A fitted model's guesses for materials that may not exist:

[ML-r²SCAN] Cu₅GaP in P4/mmm, no. 123: estimated band gap E_g = 0.0 eV
[ML-r²SCAN] Ga₂NiRhY in P4/nmm, no. 129: estimated band gap E_g = 0.0 eV
[an ML model of a dielectric-dependent hybrid with spin–orbit coupling] Ba₀.₅Sr₀.₅HfO₃/AgTaO₃, coherently strained to (001)-oriented PbSnO₃ (remark: this method failed a lab check): barrier height for holes going from the first layer to the second layer = -1.0 eV
[ML-r²SCAN] FePd4Pt3Au2 in C2: intraband plasma frequency = 4.5 eV
[ML-r2SCAN, quasi-harmonic to first order] Ge₂Ni₂Pd₂Y₅Zr₅ in I4/mcm, no. 140: mean linear thermal expansion coefficient at 300 K from r2SCAN = 10 ppm/K
[ML-r²SCAN] Ca₅Ge₇O₂₈TeZr₃ in P2/m, no. 10, (001)-oriented surface: surface energy γ = 1.1 J m-2
[ML-r2SCAN+rVV10] two-layer P₂Se₃ (remark: this method failed a lab check): reversible work of separation per unit interface area = 0.27 J m-2
[ML-r2SCAN+rVV10] glassy Hf₀.₅₈Ge₀.₂₈W₀.₁₄O₂.₁₄ (remark: a learned potential made the glass): Young's modulus = 90 GPa
[ML-r2SCAN+U] HfAl7Cr4O20 in C2/c: heat of formation = -2.9 eV per atom
[ML-r²SCAN] LaSi6N9 in Cmcm, Si and N on each other's sites, charge: 0: total energy change on exchanging the positions of two nearby atoms = 8.2 eV
[ML-r²SCAN] HfPt on amorphous Al2O3 with 2 O/nm² between them (remark: a learned potential made the glass; this method failed a lab check): effective work function (EWF) = 3.9 eV
[ML-r²SCAN] Cu₃InO₃ in R3̄c, no. 167: heat of formation = -0.9 eV per atom